Machine-learning estimates, not calculations

| Formula | Theory | Interfacial work of separation [J/m2] |
|---|---|---|
| TiO2(112) (I41/amd)/orthorhombic InPO4(011) junction | ML-predicted r2SCAN+rVV10 | 1.2 |
| orthorhombic TiGe2(010)/tetragonal Zr2Ni(110) junction | ML-predicted r2SCAN+rVV10 | 3.9 |